These calculated values have been blurred a little, so none is exact

{"compound": "silicon-I", "system": "complex formed by a N substitutional and the H interstitial", "method": "approximate hybrid DFT (HSE06)", "binding energy of the complex for N_Si⁻¹ + Hᵢ⁺¹ ⇌ (N_Si–Hᵢ)⁰ (> 0 is attractive) [eV]": 2.45}
{"compound": "4H-silicon carbide", "system": "complex formed by a C-on-Si antisite and a C-on-Si antisite", "method": "approximate hybrid DFT (HSE06)", "binding energy of the complex for p-type limit, E_F = E_v (> 0 is attractive) [eV]": 0.24}
{"compound": "fcc nickel", "system": "vacancy-assisted diffusion of substitutional Zr on Ni sites", "method": "approximate DFT (r2SCAN)", "ΔE_m for 3D migration [eV]": 1.76}
{"compound": "monoclinic ordered Hf₀.₅Zr₀.₅O₂", "space_group": "Pc", "system": "Ta on the Hf site, atomically ordered alloy", "method": "approximate hybrid DFT (HSE06)", "charge-state transition level (−1/0) referenced to the VBM [eV]": 5.1}
{"compound": "wurtzite aluminum nitride", "space_group": "P6₃mc", "system": "complex formed by Si on the Al site and Zr on the Al site", "method": "approximate hybrid DFT (HSE06)", "binding energy of the complex for Si_Al⁺¹ + Zr_Al⁺¹ ⇌ (Si_Al–Zr_Al)⁺² (> 0 is attractive) [eV]": -0.8}
{"compound": "Cu", "space_group": "Fm-3m", "system": "O migration by the interstitial mechanism, fcc", "method": "approximate DFT (r2SCAN)", "ΔE_m for 3D migration [eV]": 0.32}
{"compound": "baddeleyite-type hafnium oxide", "system": "complex formed by Mg on the Hf site and S on the O site", "method": "approximate hybrid DFT (HSE06)", "remark": "Mg_Hf–S_O(+6) may not be converged; Mg_Hf–S_O(+4) may not be converged", "charge-state transition level (+4/+6) referenced to the VBM [eV]": 0.97}
{"compound": "cubic Sc2O3", "space_group": "Ia-3", "system": "vacancy of O next to a vacancy of O", "method": "approximate hybrid DFT (HSE06)", "remark": "at or just beyond a band edge in HSE06", "charge-state transition level (−2/−1) referenced to the VBM [eV]": 5.6}
{"compound": "ZnS", "space_group": "F-43m", "system": "O migration by the interstitial mechanism, zinc-blende, charge 0", "method": "approximate DFT (r2SCAN)", "ΔE_m for 3D migration [eV]": 1.29}
{"compound": "BN", "space_group": "F-43m", "system": "S on N's site next to Si on B's site", "method": "approximate hybrid DFT (HSE06)", "binding energy of the complex for p-type limit, E_F = E_v (> 0 is attractive) [eV]": -1.73}
{"compound": "zircon-type hafnium silicate", "system": "complex formed by Al on the Si site and La on the Hf site", "method": "approximate hybrid DFT (HSE06)", "remark": "Al_Si–La_Hf can rearrange into a lower defect", "binding energy of the complex for neutral pair from neutral constituents (> 0 is attractive) [eV]": 0.01}
{"compound": "beta-silicon nitride", "space_group": "P6₃/m", "system": "complex formed by P on the Si site and P on the Si site", "method": "approximate hybrid DFT (HSE06)", "charge-state transition level (−2/0) under the CBM [eV]": 1.33}